Machine-learning estimates, not calculations

Formula  Space group  System  Theory  Remark  Result
alpha-Al2O3  R-3c  first-neighbour pair formed by Si substituting for Al and substitutional As on the O site  estimated HSE06  shallow levels aren't counted  +4/+3 level relative to the VBM 1.14 eV
SiGe, ordered as zinc blende (the real alloy is random)  -  single Zn atom replacing Ge paired with Be on the Si sublattice at nearest-neighbour distance  ML-estimated HSE06  shallow levels aren't counted  thermodynamic charge transition level (-3/-4) from the valence band 0.73 eV
diamond cubic Si  Fd-3m  Pt on Si's site next to interstitial vanadium (V, which isn't a vacancy)  ML-HSE06  shallow levels aren't counted  acceptor level (0/-1) above E_v 0.9 eV
monoclinic Ga2O3  -  Te at a site normally held by O in the first coordination shell of O at an interstitial site  ML-estimated HSE06  shallow levels aren't counted  transition level above valence band (+5/+4) 0.48 eV
beta-Si3N4  -  nearest-neighbour pair of the Be_Si substitutional defect and C on the N sublattice  ML-HSE06  shallow levels aren't counted  0/-1 charge-state transition energy above the VBM 1.41 eV
rock-salt MgO  -  K on Mg's site next to interstitial Mn  estimated HSE06  shallow levels aren't counted  +3/+2 ionization level above the VBM 1.32 eV
diamond-cubic Ge  Fd-3m  one Be atom in an interstitial position and Ga substituting for Ge side by side  ML-HSE06  shallow levels aren't counted  +1/-1 level relative to the VBM 0.7 eV
low quartz (SiO2)  -  nearest-neighbour configuration of one I atom in place of a host O atom and substitutional C on the Si site  surrogate HSE06  shallow levels aren't counted  ε(+3/+2) referenced to the valence band edge 0.11 eV